Estimated by a model fitted to DFT

ML-predicted HSE06 gives a Sc atom occupying a B site beside S in place of one N atom in hexagonal BN a binding energy of the pair in charge state 0 of 1.61 eV. estimated HSE06 gives a nearest-neighbor pair of Y substituting for Ga and a Be atom occupying a Ga site in zinc-blende GaAs a binding energy, neutral complex from neutral partners of 0.13 eV. ML-predicted HSE06 gives the Mg_Hf-O_i complex in baddeleyite-type HfO2 a fixed-charge binding energy (q = -4) of -0.52 eV. ML-HSE06 gives the As_O-Li_Mg pair in rock-salt MgO a pair binding energy at total charge +2 of 2.56 eV. ML-HSE06 gives Ba on Al's site next to Si on Al's site in sapphire (Al2O3) a complex binding energy, Ba_Al(+1) + Si_Al(+1) → Ba_Al–Si_Al(+2) of 0.21 eV. ML-estimated HSE06 gives a F atom occupying a N site next to a Nb_Ga substitution in wurtzite GaN a complex binding energy with E_F at mid-gap of -1.09 eV. ML-predicted HSE06 predicts that a nearest-neighbor pair of an O_i interstitial and a Be_i interstitial in β-Ga2O3 (C2/m) has a binding energy evaluated at the host's own trapped hole's level of -0.86 eV. surrogate HSE06 predicts that Ni occupying one Al site and the N_i defect side by side in wurtzite AlN has a pair binding energy for a Fermi level at the conduction band's bottom of -1.04 eV. estimated HSE06 predicts that a nearest-neighbor pair of a Sn_In substitution and P substituting for Zn in InGaZnO4 (P2/m) (an ordered alloy) has a binding energy of the pair in charge state +4 of -0.87 eV. ML-estimated HSE06 predicts that a complex of B occupying one Si site and substitutional Be on the C site at nearest-neighbour separation in 4H-SiC has a Fermi-level-dependent binding energy at mid-gap of 0.46 eV. estimated HSE06 predicts that the 1NN complex of B on the In sublattice with a single Hf atom replacing In in bixbyite In2O3 (Ia-3) has a Fermi-level-dependent binding energy at the conduction band's bottom of 0.18 eV. estimated HSE06 predicts that substitutional In on the Zn site immediately neighbouring an extra N atom between lattice sites in wurtzite ZnO has a reaction energy gain for In_Zn(+1) + N_i(+1) → In_Zn–N_i(+2) of -0.65 eV. ML-HSE06 predicts that Sb on Si's site next to interstitial Cr in diamond cubic Si (Fd-3m) has a binding energy of the complex formed via Sb_Si(+1) + Cr_i(0) → Sb_Si–Cr_i(+1) of 0.08 eV. ML-HSE06 predicts that germanium replacing a tungsten atom next to substitutional yttrium on the tungsten sublattice in tungstenite (WS2) (P63/mmc) has an energy released by the reaction Ge_W(-1) + Y_W(-1) → Ge_W–Y_W(-2) of 0.01 eV. ML-estimated HSE06 predicts that the 1NN complex of a single C atom replacing O with Be substituting for Si in α-quartz SiO2 has a complex binding energy, Be_Si(-1) + C_O(+2) → Be_Si–C_O(+1) of 6.59 eV. ML-estimated HSE06 gives Ge on Si's site next to S on O's site in zircon (ZrSiO4) a reaction energy gain for Ge_Si(-2) + S_O(0) → Ge_Si–S_O(-2) of 0.79 eV. ML-HSE06 predicts that a complex of boron at a silicon site and a sodium atom at an interstitial site in sinoite (Si2N2O) has a pair binding energy at total charge -2 of -0.18 eV. estimated HSE06 predicts that Br substituting for C paired with one Y atom in place of a host C atom at nearest-neighbour distance in diamond has a binding energy (positive if they attract) (Fermi level at mid-gap) of 3.81 eV. ML-HSE06 predicts that N replacing an O atom next to a Co interstitial in HfZrO4 (Pc) (an ordered alloy) has an energy gain upon N_O(-1) + Co_i(+1) → N_O–Co_i(0) of 0.54 eV. ML-predicted HSE06 gives Fe replacing a Ga atom beside B replacing a Ga atom in zinc-blende GaP a pair binding energy for a Fermi level at the conduction band's bottom of 0.05 eV. estimated HSE06 predicts that a gallium atom occupying a titanium site paired with sodium substituting for strontium in tetragonal SrTiO3 has an energy gain upon Ga_Ti(-1) + Na_Sr(-1) → Ga_Ti–Na_Sr(-2) of -0.16 eV. surrogate HSE06 gives the Mo_Ge-P_Ge pair in germanium a binding energy (positive if they attract) (Mo_Ge(0) + P_Ge(+1) → Mo_Ge–P_Ge(+1)) of 0.43 eV. ML-HSE06 gives one C atom in place of a host Zr atom paired with an extra Cr atom between lattice sites at nearest-neighbour distance in monoclinic ZrO2 a binding energy (attraction positive) for C_Zr(0) + Cr_i(+3) → C_Zr–Cr_i(+3) of 1.73 eV. ML-estimated HSE06 gives a W atom occupying a Ga site beside substitutional Sr on the Ga sublattice in cubic GaSb a binding energy in the neutral charge state of 0.83 eV.